Compound & Functional & Remark & Work per unit area to separate the interface into two free surfaces [J/m2] \\
\hline
I4/mcm Nb5Ge3(211) on P4/mmm TiAl(101) & ML-r²SCAN+rVV10 & this method failed a lab check & 3.60 \\
PbS(110)/NbFeSb(110) stack & ML-r²SCAN+rVV10 & this method failed a lab check & 2.13 \\
Pm-3m Ti3InN(110) on P63/m Ba4Ta2O9(0001) & ML-r²SCAN+rVV10 & this method failed a lab check & 1.50 \\
TaAs(001)/AlInAs$_2$(100) [zincblende (110)] stack & ML-r²SCAN+rVV10 & this method failed a lab check & 2.83 \\
TiAlN$_2$(001) [rock salt (100)]/NiAs(10$\bar{1}$1) stack, lattice match 3 & ML-r²SCAN+rVV10 & this method failed a lab check & 2.52 \\
R3m BaTiO3(11-20) on P21/c La2SiO5(100) & ML-r²SCAN+rVV10 & this method failed a lab check & 1.19 \\
Pnma IrGe(011) on I-42d CuGaS2(110) & ML-r²SCAN+rVV10 & this method failed a lab check & 1.18 \\
TmNiSb(110)/LiTaO$_3$(11$\bar{2}$0) stack & ML-r²SCAN+rVV10 & this method failed a lab check & 1.64 \\
C2/m AlNbO4(001) on Fm-3m Rb2Te(111) & ML-r²SCAN+rVV10 & this method failed a lab check & 0.29 \\
Sr$_3$P$_2$O$_8$(0001)/YScO$_3$(001) stack & ML-r²SCAN+rVV10 & this method failed a lab check & 0.96 \\
Pd$_2$Ge(10$\bar{1}$0)/BaPd(010) stack & ML-r²SCAN+rVV10 & this method failed a lab check & 1.85 \\
Nb$_3$Se$_4$(10$\bar{1}$0)/tetragonal PbTiO$_3$(100) stack & ML-r²SCAN+rVV10 & this method failed a lab check & 1.42 \\
ZrSe$_3$(001)/SrMg$_2$N$_2$(0001) stack & ML-r²SCAN+rVV10 & this method failed a lab check & 0.67 \\
ScPd$_3$(111)/Zn$_2$V$_2$O$_7$(111) stack & ML-r²SCAN+rVV10 & this method failed a lab check & 1.90 \\
BaZrO$_3$(110)/NiAl(110) stack & ML-r²SCAN+rVV10 & this method failed a lab check & 1.60 \\
SrCl$_2$(110)/WS$_2$(0001) stack & ML-r²SCAN+rVV10 & this method failed a lab check & 0.24 \\
InSb(110)/B$_6$O(01$\bar{1}$2) stack & ML-r²SCAN+rVV10 & this method failed a lab check & 1.73 \\
Fm-3m Al(110) on I-42m Cu2ZnGeS4(001) & ML-r²SCAN+rVV10 & this method failed a lab check & 1.13 \\
Ni$_3$Si(110)/LiF(100) stack & ML-r²SCAN+rVV10 & this method failed a lab check & 0.71 \\
CoSi$_2$(111)/ZrMo$_2$(110) stack & ML-r²SCAN+rVV10 & this method failed a lab check & 4.40 \\
Sb(01$\bar{1}$5)/NaCl(100) stack & ML-r²SCAN+rVV10 & this method failed a lab check & 0.22 \\
SrGa$_2$Te$_4$(010)/Si(110) stack & ML-r²SCAN+rVV10 & this method failed a lab check & 0.72 \\
TaSe$_3$(10$\bar{1}$)/Cr$_5$B$_3$(101) stack & ML-r²SCAN+rVV10 & this method failed a lab check & 1.94 \\
TiC(100)/TiH$_2$(101) stack, lattice match 2 & ML-r²SCAN+rVV10 & this method failed a lab check & 2.41 \\